Calculated results with some random noise added

At the approximate HSE06 hybrid DFT level, a defect pair of a gallium dopant on a silicon site and a vanadium dopant on a silicon site in 4H-SiC shows a (0/-) thermodynamic transition level above the valence band edge of 1.5 eV.
According to approximate HSE06 hybrid DFT, Ca on Al's site next to a vacancy of Al in wurtzite AlN (space group P63mc) (remark: Ca_Al–v_Al(-4) may not be converged; Ca_Al–v_Al can rearrange into a lower defect) has a (3-/4-) thermodynamic transition level above the valence band edge of 3.07 eV.